# Approximate values from a learned model for possibly hypothetical materials

When the InAlP2(110)/VRh3 interface is calculated with ML-DFT-r2SCAN, the interfacial energy is 0.06 J/m². We ran ML-r2SCAN+rVV10 on bcc Na(110) on top of tetragonal MoSi2(101) (remark: this method failed a lab check) and found that its W_sep is 1.50 J/m². We ran ML-r2SCAN+rVV10 on Au3Bi4Gd3 in I-43d and found that its shear elastic modulus is 38.5 GPa. When a Ge/Si0.3125Ge0.6875 heterostructure (substrate: GaAs(001)) is calculated with ML-HSE06+SOC (remark: this method failed a lab check), the conduction band offset E_c(Si0.3125Ge0.6875) − E_c(Ge) is -0.08 eV. When NbN (niobium mononitride) in P-6m2 is calculated with ML-r2SCAN, quasi-harmonic to first order, the mean linear thermal expansion coefficient at 300 K from r2SCAN is 4.4 10⁻⁶/K. When an Ir(001)/B-terminated HfB2(0001) (aluminium diboride structure) stack is calculated with ML-r2SCAN+rVV10 (remark: this method failed a lab check), the W_sep is 5.67 J/m². When SrHfO3/Ba0.5Sr0.5Hf0.25Ti0.75O3 on BaSnO3(001) is calculated with an ML model of a dielectric-dependent hybrid+SOC (remark: this method failed a lab check), the conduction band offset E_c(Ba0.5Sr0.5Hf0.25Ti0.75O3) − E_c(SrHfO3) is -2.31 eV. We ran ML-r2SCAN with HSE06 band edges on a Si interstitial in CO6Si2 in Pmn21 (remark: further charges may be stable) and found that its donor level (+/0) above E_v is 3.98 eV. We ran ML-r2SCAN+rVV10 on Cl6Fr2LaNa in I213 and found that its electron effective mass m* is 24.6 mₑ. When amorphous SiSbSe (atomic ratio Si:Sb:Se = 13:24:63) is calculated with ML-r2SCAN+D3 (remark: a learned potential made the glass), the energy of formation per atom is -0.28 eV per atom. When F4SrZn in I4/mcm is calculated with ML-DFT-r2SCAN, the ΔE_f is -3.36 eV per atom. We ran ML-r2SCAN+rVV10 on amorphous C80W12H8 at 2.801 g/cm³ (remark: a learned potential made the glass) and found that its ΔE_form is 0.53 eV per atom.